Surrogate-model predictions for real and hypothetical materials (not first-principles results):

Sr3Ir4Sn4 (I-43m) by ML-DFT (r2SCAN) => reflectance (650 nm) 42.7 %
SbSeBr (P3m1) by ML-r2SCAN+rVV10 shifted to the HSE06 gap => estimated onset above band gap 0.224 eV